Wherever a method is named below, the value is a machine-learned estimate of what it would give, not a calculation or measurement. Some random noise has been added.

The binding energy (positive if they attract) (between neutral defects) for a hydrogen–nitrogen defect pair (H_Ge–Nᵢ) in α-germanium, according to ML-DFT-HSE06, is about 2.2 eV.
For a system consisting of a pair made of H substituting for As and Zn at an interstitial site (H_{As}–Zn_{i}) in cubic boron arsenide, the ML-DFT-HSE06 binding energy Eb (neutral pair from neutral constituents, isolated defects minus complex) is 4.7 eV.
ML-DFT-HSE06 predicts the association energy (positive if bound) for neutral defects for Ba on Ge's site next to W on Ge's site in zinc-blende SiGe (F-43m, an ordered alloy) to be about 1.2 eV.
The ML-r2SCAN+rVV10 result for the relaxed interfacial work of separation of Na₂O(111) coated with Cr(110), with Cl at a dose of 4.8e14 cm^-2 at the boundary (remark: this method failed a lab check: a work of adhesion's change between two substrates) is 0.44 J m-2.
For the segregation energy (dopant energy at the best interface site minus that inside the semiconductor) of one C atom in an interstitial position at the interface of Ge(111) with an overlayer of PdSi (remark: an idealized interface), ML-DFT-r2SCAN yields about -2.47 eV.
Based on ML-DFT-HSE06, the association energy (neutral pair from neutral constituents, positive if bound) for the Ba_{Ge}-Zn_{Si} associate in zinc-blende GeSi (an ordered alloy) is estimated at 1.24 eV.
Entry for the N_O–Ga_Sc pair in cubic scandium oxide (Ia-3, no. 206): ML-DFT-HSE06 binding energy (positive if they attract) (between neutral defects) = 0.5 eV.
The ML-DFT-r2SCAN number for the separation energy per unit area (after relaxation, impurity kept on the side that minimizes the energy) of the Cd(0001)/MoSi₂(110) interface after the addition of a sheet density of 3.8e14 O atoms per cm² (remark: not checked against measurements) is 0.51 J m-2.
The ML-DFT-r2SCAN data give the segregation energy (energy change on moving the dopant from inside the semiconductor to its most stable interface site) for one Pd atom in an interstitial position at the interface of Si(110) with an overlayer of GdSi (remark: an idealized interface) as about -2.1 eV.
The relaxed film-substrate work of separation for LiF(001) covered first with Cl at a coverage of 0.56 ML and then with Mo(110) (remark: not checked against measurements), according to ML-DFT-r2SCAN, is 0.16 J m-2.
For reference, the ML-DFT-r2SCAN dopant segregation energy (positive if the dopant prefers the semiconductor interior to every interface site) for an interface between PdGe (MnP type) and Ge(111) containing Mg at a site normally held by Ge (remark: an idealized interface) is about -2.30 eV.
With the ML-DFT-r2SCAN functional, the relaxed interfacial work of separation for Tl(0001) deposited over 3.0 atoms of Si per square nanometre on MgF₂(101) (remark: not checked against measurements) works out to 0.2 J m-2.
